# Learned estimates of DFT results (not simulated directly)

trirutile ZnSb$_2$O$_6$, H interstitial (H$_{i}$) | ML-DD-RSH-CAM (remark: further charges may be stable) | (1+/0) defect level above the top of the valence band 4.1 eV
amorphous Al55Sr27Si18 oxide | ML-DFT (r2SCAN) (remark: a learned potential made the glass) | ε$_s$ 9
rhombohedral Ba$_7$Hf(BO$_3$)$_6$ (R-3, no. 148) | ML-DFT (r2SCAN) | static k value 12
zirconium nitride (100) (Fm-3m)/trinickel phosphide (110) (I-4) interface | ML-r2SCAN+rVV10 (remark: this method failed a lab check) | ideal work of separation 2.5 J/m^2
crystalline Al$_3$Pt/a-Al$_2$O$_3$ interface | ML-DFT (r2SCAN) (remark: a learned potential made the glass; this method failed a lab check) | effective work function 3.7 eV
orthorhombic Sr(OH)$_2$ (P2$_1$2$_1$2$_1$, no. 19) | ML-hybrid DFT (HSE06) | optical permittivity ε$_{opt}$ 2.6
amorphous As53Ti47 oxide | ML-hybrid DFT (HSE06) (remark: a learned potential made the glass) | estimated E$_g$ (with band tails) 4.2 eV
palladium silicide (11−21) (Fe2P type) with a magnesium(0001) overlayer | ML-r2SCAN+rVV10 (remark: this method failed a lab check) | ideal work of separation 2.3 J/m^2
single-layer tin monoxide in contact with tin(100) | ML-r2SCAN+rVV10 | unrelaxed separation energy per unit area 0.4 J/m^2
triclinic MnCu$_3$Rh$_2$S$_7$ (P-1, no. 2) | ML-DFT (r2SCAN) | elastic shear modulus 34 GPa
LiCuO2 (C2/m) | ML-r2SCAN, quasi-harmonic to first order | direction-averaged linear expansion coefficient α$_L$(300 K) computed with the r2SCAN functional 20 ×10⁻⁶ K⁻¹
gallium oxide (010) (β-gallia structure) with an osmium(0001) overlayer | ML-r2SCAN+rVV10 (remark: this method failed a lab check) | ideal work of separation 2.4 J/m^2